Estimates from a network trained on simulations for known or invented materials

Calculations on ordered Ba₀.₅Ca₀.₅NiP (space group P3̄m1, #164) with ML-r2SCAN yield a hydrostatic bulk modulus of 82 GPa. Calculations on CeTlCoIrBr₁₀ (space group P3̄1c, #163) with ML-r2SCAN+U+rVV10 yield a Curie Weiss temperature of -13 K. Calculations on RbLaSiS₄ (space group P2₁/m, #11) with ML-r2SCAN+rVV10 yield a volume of 26 Å³/atom. Calculations on BaIn2Ge2 (space group I4/mmm) with ML-r2SCAN yield an absorption of a small sphere in water (700 to 1350 nm) of 4.4 μm²/μm³. With ML-r2SCAN, we obtain for WNb12Al3 (space group Pmmm) a resistivity times mean free path of 16 ×10⁻¹⁶ Ω m². Calculations on the Ba-Ca-Al compound BaCa₂Al₆ (space group P6/mmm, #191) with ML-r2SCAN yield a resistivity times mean free path along best axis of 14 ×10⁻¹⁶ Ω m². With ML-r2SCAN+rVV10, we obtain for the thallium silver indium chloride TlAgIn₂Cl₈ (space group R3̄, #148) a density of 4.2 g/cm³. With ML-r2SCAN+rVV10 with HSE06 band edges, we obtain for interstitial Hf in HfNI (space group P4/nmm) (remark: further charges may be stable) a transition level below conduction band (+1/0) of 0.3 eV. Calculations on Hf₅ZnSb₆As (space group C2/m, #12) with ML-r2SCAN yield a widest phonon gap of 3 cm-1. Calculations on ordered Ta₂NiSe₁.₅S₄.₅ (space group Cmc2₁, #36) with ML-r2SCAN+rVV10 yield a Young's modulus of 55 GPa. With ML-r2SCAN, we obtain for potassium fluoroboratoberyllate (space group R32, #155) a r2SCAN gap without the coupling of 6.9 eV. With ML-r2SCAN, we obtain for the Sr-Ni-Pd-Ga compound SrNiPdGa₂ (space group P4/nmm, #129) a resistivity times mean free path of 13 ×10⁻¹⁶ Ω m². Calculations on the aluminum zirconium oxide AlZr₃O (space group Pm3̄m, #221) with ML-r2SCAN yield a volume of 18 Å³/atom. With ML-HSE06, we obtain for Al on N's site in C21H14N4 (space group P-1) (remark: further charges may be stable) a transition level below conduction band (+1/0) of 2.5 eV. With ML-r2SCAN, we obtain for the yttrium zirconium carbide Y₂ZrC₃ (space group P1, #1) an elastic constant (C11) of 242 GPa. With ML-r2SCAN, we obtain for the Zr-Co compound Zr₅Co (space group Cmmm, #65) a highest plasma frequency of 3.7 eV.